Machine-learning estimates for materials that may not exist

We ran ML-r²SCAN+D3 on Ga₀.₁₉As₀.₂₈Sb₀.₁₃Se₀.₂₃S₀.₁₇ glass (remark: a learned potential made the glass) and found that its ΔE_form is -0.26 eV per atom.

When a Rh(110) contact to monolayer α-In₂Se₃ (tetrahedral In down) is calculated with ML-r²SCAN+rVV10, the unrelaxed work of separation W_sep is 2.82 J m⁻².

We ran ML-r²SCAN+rVV10 on Rb11SbTe4 (R-3) and found that its electron effective mass m* is 0.273 m_0.

We ran ML-r²SCAN+rVV10 with HSE06 band edges on interstitial H in Bi4(P2Se6)3 (P-1) (in the growth that favours it most) (remark: further charges may be stable) and found that its defect formation energy at mid-gap is 1.12 eV.